Estimated by a model fitted to DFT

surrogate r²SCAN+rVV10 gives Ni(111) on La-ended La2SiO5(010) (X1 oxyorthosilicate structure) (remark: this method failed a lab check: a work of adhesion's change between two substrates) a work of separation of 1.3 J/m². surrogate r²SCAN+rVV10 predicts that NiS(02-21) on a Ge<sub>3</sub>N<sub>4</sub>(10-10) substrate (remark: this method failed a lab check: work of separation) has a work of separation of 1.4 J/m². surrogate r²SCAN+rVV10 gives Pb(001) on MoO3(100) (molybdite structure) (remark: this method failed a lab check: a work of adhesion's change between two substrates) a work of separation of 0.6 J/m². surrogate r²SCAN+rVV10 predicts that Fm-3m NdTe(100) on P-3m1 Ag2F(10-10) has a work of separation of 2 J/m². surrogate r²SCAN+rVV10 gives Ir<sub>4</sub>Si<sub>5</sub>(10-1) on a Ta<sub>2</sub>C(10-10) substrate a work of separation of 4.7 J/m². surrogate r²SCAN+rVV10 predicts that YH<sub>2</sub>(111) on a Ni<sub>3</sub>Ge(111) substrate has a work of separation of 2.5 J/m². surrogate r²SCAN+rVV10 predicts that YRh<sub>2</sub>(100) on a HfO<sub>2</sub>(010) (Pbca) substrate (remark: this method failed a lab check: work of separation) has a work of separation of 2.3 J/m². surrogate r²SCAN+rVV10 gives BaSe<sub>3</sub>(001) on a Ca<sub>4</sub>Bi<sub>2</sub>O(001) substrate a work of separation of 0.6 J/m². surrogate r²SCAN+rVV10 predicts that YMg(100) on a Ba<sub>2</sub>NF(10-14) substrate (remark: this method failed a lab check: work of separation) has a work of separation of 1 J/m². surrogate r²SCAN+rVV10 gives CoGe(001) on an YSe(100) substrate a work of separation of 2.5 J/m². surrogate r²SCAN+rVV10 predicts that Co<sub>2</sub>MnSi(110) on an YB<sub>2</sub>(10-11) substrate has a work of separation of 2.9 J/m². surrogate r²SCAN+rVV10 gives Cs<sub>2</sub>HgO<sub>2</sub>(001) on a CsBr(110) substrate a work of separation of 0.2 J/m². surrogate r²SCAN+rVV10 gives Mo<sub>2</sub>B(001) on an YRh<sub>2</sub>(100) substrate a work of separation of 4.6 J/m². surrogate r²SCAN+rVV10 gives Pm-3m Ti3InN(111) on Fd-3m YRh2(111) a work of separation of 3.3 J/m². surrogate r²SCAN+rVV10 gives TaS<sub>2</sub>(0001) on a TiB<sub>2</sub>(0001) substrate a work of separation of 3.6 J/m². surrogate r²SCAN+rVV10 gives MgB<sub>2</sub>(10-11) on a Ni(100) substrate a work of separation of 3.8 J/m². surrogate r²SCAN+rVV10 predicts that BaZnO<sub>2</sub>(10-12) on an AlInAs<sub>2</sub>(100) [zincblende (110)] substrate has a work of separation of 2.1 J/m². surrogate r²SCAN+rVV10 predicts that WB<sub>2</sub>(10-12) on a hexagonal MoTe<sub>2</sub>(0001) substrate (remark: this method failed a lab check: work of separation) has a work of separation of 0.9 J/m². surrogate r²SCAN+rVV10 gives CdO(100) on a MoSe<sub>2</sub>(0001) substrate a work of separation of 0.5 J/m². surrogate r²SCAN+rVV10 predicts that Pm-3m Cu3Au(111) on P-421m BaTe3(101) (remark: this method failed a lab check: work of separation) has a work of separation of 1.2 J/m². surrogate r²SCAN+rVV10 gives Pt<sub>3</sub>Si(11-1) on a Co<sub>2</sub>FeAl(100) substrate a work of separation of 3.9 J/m². surrogate r²SCAN+rVV10 predicts that Ir(110) on a ZrSi(010) substrate has a work of separation of 5.1 J/m². surrogate r²SCAN+rVV10 gives hexagonal NbN(10-10) on a RhTe(10-10) substrate a work of separation of 0.5 J/m². surrogate r²SCAN+rVV10 gives WN(10-10) on a Ti<sub>3</sub>Al(20-21) substrate a work of separation of 4.3 J/m². surrogate r²SCAN+rVV10 predicts that YCu<sub>5</sub>(11-21) on a CuAlS<sub>2</sub>(101) substrate (remark: this method failed a lab check: work of separation) has a work of separation of 1.6 J/m². surrogate r²SCAN+rVV10 gives HfB<sub>2</sub>(10-11) on a Lu(0001) substrate a work of separation of 3.4 J/m². surrogate r²SCAN+rVV10 gives Pd<sub>3</sub>Sn(110) on a Mo<sub>3</sub>Al<sub>2</sub>C(110) substrate a work of separation of 4.2 J/m². surrogate r²SCAN+rVV10 predicts that MgSe<sub>2</sub>(100) on a CdSnAs<sub>2</sub>(101) substrate has a work of separation of 0.4 J/m². surrogate r²SCAN+rVV10 predicts that P-6m2 WC(11-20) on Immm Nb3B4(101) has a work of separation of 4.7 J/m². surrogate r²SCAN+rVV10 gives BaPd(111) on a Zr<sub>2</sub>N<sub>2</sub>S(0001) substrate (remark: this method failed a lab check: work of separation) a work of separation of 1.2 J/m². surrogate r²SCAN+rVV10 gives Cu<sub>2</sub>ZnSnSe<sub>4</sub>(100) on a cubic PbTiO<sub>3</sub>(110) substrate a work of separation of 0.6 J/m². surrogate r²SCAN+rVV10 predicts that YbHg(100) on a CoPt(001) substrate has a work of separation of 3.2 J/m².